Values estimated by a neural network (not calculations)

With ML-r2SCAN+rVV10 with HSE06 band edges, we obtain for fcc Pt(110) on top of hexagonal ZnO(0001)A (remark: this method failed a lab check) an electron barrier of 0.75 eV.
Calculations on tetragonal Ba2HfS4(001)/tetragonal MgF2(110), fit 2 with ML-r2SCAN+rVV10 (remark: this method failed a lab check) yield a work of separation of 0.56 J/m².